Estimates for ideal, clean interfaces

film of hexagonal Ru(0001) on orthorhombic BiTi$_8$O$_7$(010) by surrogate r2SCAN+rVV10 => work of separation (WoS) 3.12 J/m²
film of fcc Co(111) on tetragonal RbN$_3$(001) by surrogate r2SCAN+rVV10 (remark: this method failed a lab check: work of separation) => work of separation (WoS) 1 J/m²
Fe(110) on N-ended MoN(11−20) (δ-MoN structure) by surrogate r2SCAN+rVV10 (remark: this method has passed no lab check, and failed one on pairs that react) => interfacial cleavage energy 2.64 J/m²
film of hexagonal Ho(10$\bar{1}$1) on monoclinic Ni$_5$Ge$_3$(110) by surrogate r2SCAN+rVV10 => work of separation (WoS) 3.6 J/m²